Estimates, from a fitted model

For each compound: ML-estimated electron affinity EA [eV]; ML-estimated enthalpy of formation from the elements [eV/atom]; ML-estimated thermal conductivity [W/(m K)]; ML-estimated band gap [electron volts]; ML-estimated shear modulus [gigapascals]
diboron triselenide (B2Se3), 3.48 -0.23 8.7 2.3 12.1
GeOs3S7, 4.72 -0.47 8.2 1.3 59
auric iodide (AuI3), 4.72 -0.06 0.71 1.0 6.9
dipotassium diselenide (KSe), 1.76 -1.1 1.10 1.7 8.7
BaAg2SiTe4, 3.87 -0.63 0.52 1.3 13.2
Ga5Ba6As9, 2.70 -0.9 1.36 1.0 24.5
Li6GeI3CN, 2.56 -0.79 1.09 2.5 11.9
Mg9CrAs7, 3.46 -0.68 2.31 1.1 31.7
RbAsP2Se6, 3.60 -0.42 0.77 2.1 8.5
Zn2Cd2C8N10O13, 3.10 -0.53 2.12 4.1 12.6
PdCs, 1.46 -0.08 1.94 1.7 7.0
Al0.02Si0.98, 4.08 -0.03 47.5 1.1 57
potassium lead tribromide (KPbBr3), 2.94 -1.4 0.348 2.9 7.5
Cd1.72Sn0.28N2, 4.23 0.27 7.3 0.8 45.5
InLi3P2, 2.90 -0.71 5.4 1.8 38.7
In11Er3S21, 4.78 -1.1 1.20 1.3 27.7
Na2RbAs, 1.64 -0.50 1.08 0.78 11.0
TiSr2HI3N2, 3.32 -1.4 1.33 1.9 16.2
Sr3Fe2O15Cl6, 3.39 -1.1 1.74 3.0 16.5
Zn0.9Sn1.1N2, 4.65 -0.13 27.9 1.3 71
NaSbN2, 2.88 0.00 12.3 2.4 69
Zn1.1Ge0.9N2, 3.82 -0.41 28.4 3.1 102
InCaSrGeN, 2.36 -0.73 1.91 0.69 37.8
SnLi5CI3N2, 2.99 -0.77 1.24 2.4 10.3